intermetallic V₄Co₃ (space group I4/mmm), neutral vacant Co site, Co-rich by ML-r2SCAN → E_form 1.92 eV
1L-WSSe (S side down) on an Ag(110) electrode by ML-r2SCAN+rVV10 → unrelaxed separation energy per unit area 0.73 J/m²
Ge/In0.8125Al0.0625Ga0.125P on InP(001) by ML-HSE06 + SOC (remark: this method failed a lab check) → conduction band offset Ec(second layer) − Ec(first layer) 0.29 eV
amorphous As₃₃Sb₂₈Te₃₉ by ML-r2SCAN+rVV10 (remark: a learned potential made the glass) → formation energy 0.08 eV/atom
amorphous Si46B36P18 oxide by ML-r2SCAN (remark: a learned potential made the glass) → static dielectric constant 3.88
CdₓZn₁₋ₓO (x = 0.125)/Mg₀.₃₇₅Cd₀.₁₂₅Zn₀.₅O heterostructure, coherently strained to (0001)-oriented In₀.₁₂₅Al₀.₈₇₅N by ML-HSE06 + SOC (remark: this method failed a lab check) → conduction band offset Ec(second layer) − Ec(first layer) 0.49 eV
Ca11AlP9 (space group Iba2) by ML-r2SCAN+rVV10 → isotropic average of the lattice thermal conductivity tensor at 300 K without isotopic disorder (phonon Boltzmann equation, r2SCAN meta-GGA) 2.17 W m⁻¹ K⁻¹
AsLa₃Te₃ (space group P2₁/m), (001) surface by ML-r2SCAN+rVV10 → surface formation energy 0.48 J/m²
intermetallic BaPd₂Hf₂ (space group Pnma) by ML-r2SCAN → formation energy from the elements -0.49 eV/atom
a-In₂O₃ on a 1L-MoSe₂ substrate by ML-r2SCAN with hybrid band edges (remark: a learned potential made the glass; this method failed a lab check) → electron injection barrier -1.35 eV
intermetallic La₈SnGa₅ (space group I4̄) by ML-r2SCAN+rVV10 → estimated VBM–CBM gap 0.00 eV
intermetallic Hf₄PdNi (space group P4/mmm) by ML-r2SCAN → unscreened plasma frequency 4.03 eV
Au(111)/LaCuOS(101) interface by ML-r2SCAN+rVV10 (remark: this method failed a lab check) → work of separation 1.11 J/m²
P63/mmc NbSe2(0001) on P6222 CrSi2(10-10) by ML-r2SCAN+rVV10 with HSE06 band edges (remark: this method failed a lab check) → electron barrier height 0.99 eV
Bi₂FeSe₈Te₂ (space group P1̄) by ML-HSE06 → estimated VBM–CBM gap 1.07 eV
dysprosium iridium boride (Dy₃Ir₇B₂) (space group R3̄m) by ML-r2SCAN → unscreened plasma frequency 2.46 eV
amorphous BSiOxNy (B:Si = 83:17, O:N = 89:11) by ML-r2SCAN with HSE06's shift (remark: a learned potential made the glass; this method failed a lab check) → estimated optical band gap Eg from the Tauc plot 6.14 eV
S3Pd2Sn (space group Pmma), (010) surface by ML-RPBE → E_ads(Cl) from RPBE -0.07 eV
P63/mmc VP(10-10) on P63mc CdS(10-10) by ML-r2SCAN+rVV10 with HSE06 band edges (remark: this method failed a lab check) → electron barrier height 0.35 eV
CaNbF7 (space group P21/m) by ML-r2SCAN → total (electronic + ionic) dielectric constant 10.4
Co4Al3Mg (space group P4/mmm), (110) surface by ML-r2SCAN → r²SCAN adsorption energy of HCOO -2.49 eV
RhPb₂ contact on InGaP₂(001) by ML-r2SCAN → γ_int 0.52 J/m²
BiO₉Sb₃ (space group Cmcm), Ni-on-Sb substitution by ML-r2SCAN with HSE06 band edges (remark: further charges may be stable) → trap level Et − Ev (0/-1) 1.08 eV
rubidium hexachloroplatinate(IV) (Rb₂PtCl₆) (space group Fm3̄m) by ML-r2SCAN+rVV10 → effective mass of electrons 0.70 m₀
bismuth selenide (Bi₅Se₈) (space group F4̄3m) by ML-r2SCAN+rVV10 → estimated VBM–CBM gap 0.00 eV
4H-structured SiC(101̄0)–Pt₃Sn(111) interface by ML-r2SCAN+rVV10 with HSE06 band edges → electron barrier height 1.88 eV
copper(I) dichromate (Cu₂Cr₂O₇) (space group C2/c) by ML-HSE06 → ion-clamped dielectric constant 6.68
amorphous Ta₀.₅₂Zr₀.₃₂Al₀.₁₆O₂.₁₈ by ML-r2SCAN+rVV10 (remark: a learned potential made the glass) → mass density 6.55 g cm⁻³
monolayer MoTe2 on AuIn2(111) by ML-r2SCAN+rVV10 with HSE06 band edges (remark: this method failed a lab check) → electron barrier height 0.53 eV
BC₂P (space group I4̄2d), Va_B migration, ion charge: 3, path: the easiest by ML-r2SCAN on a learned potential's paths → migration barrier 4.14 eV
cerium silver germanide (CeAgGe) (space group R3) by ML-r2SCAN → bulk modulus B 70 GPa
InₓGa₁₋ₓAs (x = 0.875)/In₀.₂₅Al₀.₇₅As₀.₅Sb₀.₅ heterostructure, coherently strained to (110)-oriented Al₀.₆₈₇₅Ga₀.₃₁₂₅Sb by ML-HSE06 + SOC (remark: this method failed a lab check) → conduction band offset Ec(second layer) − Ec(first layer) 1.16 eV